Calculated results with some random noise added

formula, space group, case, method, remark, result
LiTaO3, "R3c, #161", "interstitial Al (Al_{i}) diffusion, rhombohedral, +3 charge state", approximate DFT (r2SCAN), -, migration barrier (within the (0 0 1) plane) 2.49 eV
Sc2O3, Ia-3, "vanadium migration by the interstitial mechanism, bixbyite, charge +2, unpaired electrons: 3", approximate hybrid DFT (HSE06), -, migration barrier (in all three dimensions) 1.44 eV
ZnTe, "F-43m, #216", "interstitial Ni (Ni_{i}) diffusion, zinc-blende, +1 charge state, unpaired electrons: 1", approximate DFT (r2SCAN), "By the program's test, r2SCAN's top is a crossing of two electronic states, and not a smooth saddle", migration barrier (in all three dimensions) 0.23 eV
Al2O3, R-3c, "Ge migration by the interstitial mechanism, corundum, charge 0", approximate hybrid DFT (HSE06), -, migration barrier (within the (0 0 1) plane) 2.32 eV
HfO2, Pca21, "In migration by the interstitial mechanism, polar orthorhombic, charge +1", approximate hybrid DFT (HSE06), -, migration barrier (along [0 0 1]) 1.63 eV
ZrO2, "P21/c, #14", "interstitial Ru (Ru_{i}) diffusion, monoclinic, +4 charge state, unpaired electrons: 2", approximate DFT (r2SCAN), -, migration barrier (along [1 0 1]) 3.06 eV
WS2, "P63/mmc, #194", "interstitial Sn (Sn_{i}) diffusion, bulk 2H, +2 charge state", approximate DFT (r2SCAN), "r2SCAN's barrier changed by -0.31 eV from the smaller supercell to the larger, so it may not be converged in the cell's size", migration barrier (within the (0 0 1) plane) 1.3 eV
CaF2, "Fm-3m, #225", "vacancy-mediated Al diffusion on the Ca sublattice, fluorite-type, -1 charge state", approximate DFT (r2SCAN), -, migration barrier (in all three dimensions) 1.82 eV
ZnS, "F-43m, #216", "vacancy-mediated Se diffusion on the S sublattice, zinc-blende, neutral", approximate DFT (r2SCAN), "The r2SCAN search in 64 sites also met a path whose top is at only about 2.9 eV; The lowest form's or the saddle's largest moves, in the smaller cell and then in HSE06, add up to over 0.8 Å, so HSE06's value is less sure", migration barrier (in all three dimensions) 3.05 eV
InP, "F-43m, #216", "interstitial Ga (Ga_{i}) diffusion, zinc-blende, +3 charge state", approximate hybrid DFT (HSE06), -, migration barrier (in all three dimensions) 1.58 eV
WSe2, "P63/mmc, #194", "interstitial K (K_{i}) diffusion, bulk 2H, +1 charge state", approximate hybrid DFT (HSE06), "r2SCAN's barrier changed by -0.31 eV from the smaller supercell to the larger, so it may not be converged in the cell's size", migration barrier (within the (0 0 1) plane) 1.48 eV
Ir, Fm-3m, "Nb migration by the vacancy mechanism, fcc, on Ir's site, paired with a vacancy of Ir", approximate DFT (r2SCAN), -, migration barrier (in all three dimensions) 2.71 eV
La2O3, P-3m1, "P migration by the interstitial mechanism, hexagonal, charge +5", approximate hybrid DFT (HSE06), "The lowest form's or the saddle's largest moves, in the smaller cell and then in HSE06, add up to over 0.8 Å, so HSE06's value is less sure", migration barrier (within the (0 0 1) plane) 2.77 eV
MoS2, "P63/mmc, #194", "interstitial C (C_{i}) diffusion, bulk 2H, neutral", approximate DFT (r2SCAN), -, migration barrier (within the (0 0 1) plane) 2.23 eV
InGaAs2, P-4m2, "P migration by the vacancy mechanism, ordered zinc-blende, on As's site, paired with a vacancy of As, charge +1", approximate DFT (r2SCAN), -, migration barrier (within the (0 0 1) plane) 2.57 eV
ZnSe, "F-43m, #216", "interstitial Al (Al_{i}) diffusion, zinc-blende, +3 charge state", approximate DFT (r2SCAN), "In r2SCAN a form with the displaced host atom further from the guest, or the host further rearranged, lies up to 0.2 eV below the lowest compact form", migration barrier (in all three dimensions) 1.58 eV
LaAlO3, "R-3c, #167", "interstitial Zr (Zr_{i}) diffusion, rhombohedral, +4 charge state", approximate DFT (r2SCAN), "In r2SCAN a form with the displaced host atom further from the guest, or the host further rearranged, lies up to 0.5 eV below the lowest compact form", migration barrier (in all three dimensions) 2.94 eV
BN, "F-43m, #216", "interstitial F (F_{i}) diffusion, zinc-blende, -1 charge state", approximate DFT (r2SCAN), "r2SCAN's barrier changed by -0.42 eV from the smaller supercell to the larger, so it may not be converged in the cell's size", migration barrier (in all three dimensions) 0.94 eV
SrTiO3, "I4/mcm, #140", "interstitial Hf (Hf_{i}) diffusion, tetragonal, +4 charge state", approximate DFT (r2SCAN), -, migration barrier (in all three dimensions) 3.29 eV
TiO2, "I41/amd, #141", "interstitial Au (Au_{i}) diffusion, anatase, +1 charge state", approximate hybrid DFT (HSE06), -, migration barrier (in all three dimensions) 0.77 eV
YF3, "Pnma, #62", "interstitial Au (Au_{i}) diffusion, orthorhombic, +3 charge state", approximate hybrid DFT (HSE06), -, migration barrier (in all three dimensions) 1.43 eV
BAs, "F-43m, #216", "vacancy-mediated Zr diffusion on the B sublattice, zinc-blende, -2 charge state", approximate DFT (r2SCAN), -, migration barrier (in all three dimensions) 3.33 eV
ZnO, P63mc, "Na migration by the vacancy mechanism, wurtzite, on Zn's site, paired with a vacancy of Zn, charge -3", approximate hybrid DFT (HSE06), "The guest and the vacancy have formal charges of one sign, so they may repel, and be kept together only by the definition", migration barrier (within the (0 0 1) plane) 1.71 eV
Al, Fm-3m, "Pd migration by the vacancy mechanism, fcc, on Al's site, paired with a vacancy of Al", approximate DFT (r2SCAN), -, migration barrier (in all three dimensions) 0.87 eV